# Properties predicted by machine learning (not first-principles results)

YZn/GaN(10-10) was studied in ML-r²SCAN with HSE06 band edges (remark: this method failed a lab check), where its n-SBH equals 0.88 eV.
Within ML-r²SCAN with HSE06 band edges, Pd2Ga/diamond(001) (remark: this method failed a lab check) is found to have an n-SBH of 4.48 eV.